{"formula": "CaMgGe", "sg": "Pnma", "case": "interstitial H", "xc": "ML-r2SCAN with HSE06 band edges", "remark": "further charges may be stable", "transition level above valence band (0/-1) [eV]": 0.00}
{"formula": "Cs2 F7 Pd1 Sn1", "sg": "P-1", "xc": "ML-DFT (r2SCAN)", "estimated band gap [eV]": 1.31}